Just to confirm, the room-temperature ML-estimated static dielectric constant of Ba2Er0.7Ho0.3NbCe0.018O6.04 is 33.5.

The material of interest, TiGdNbO6, has an ML-estimated static dielectric constant of 29.2.